Yes — the room-temperature ML-estimated elastic constant C33 of RbHgBr3 is 28 GPa. Yes — the room-temperature ML-estimated bulk modulus B of SrNi(CO$_3$)$_2$ is 104 GPa. Yes — the room-temperature ML-estimated refractive index of Ca$_{0.405}$Sr$_{0.336}$Ba$_{0.259}$F$_{1.94}$P$_{0.06}$ is 1.47. Yes — the room-temperature ML-estimated Debye temperature θ_D of Ni$_2$Pd is 490 K. Yes — the room-temperature ML-estimated Debye temperature θ_D of YPdP is 320 K. Yes — the room-temperature ML-estimated band gap of MnV$_6$O$_{11}$ is 1.2 eV. Yes — the room-temperature ML-estimated Debye temperature θ_D of ZrInNb is 250 K. Yes — the room-temperature ML-estimated band gap of CsSm$_3$Zn$_2$O$_7$ is 4.1 eV. Yes — the room-temperature ML-estimated band gap of Sn$_2$SbSe$_{0.1}$S$_{1.9}$I$_3$ is 1.4 eV. Yes — the room-temperature ML-estimated electronic dielectric constant of TaOS2 is 12.0. Yes — the room-temperature ML-estimated lattice parameter c of tetragonal B$_2$V$_3$H$_8$O$_8$ (space group P4bm) is 5.10 angstroms. Yes — the room-temperature ML-estimated band gap of SrScAgS3 is 2.3 eV. Yes — the room-temperature ML-estimated band gap of hexagonal ZnFeMn$_3$O$_8$ (space group P6$_3$mc) is 0.9 eV. Yes — the room-temperature ML-estimated formation enthalpy of monoclinic SV$_2$O$_6$ (C2/m) is -2.11 eV/atom. Yes — the room-temperature ML-estimated highest phonon frequency of Li$_{2.04}$Mn$_3$Ni$_{0.96}$O$_8$ is 696 cm-1. Yes — the room-temperature ML-estimated thermal conductivity of CuAsO2 [Pnma] is 7.4 W/(m K).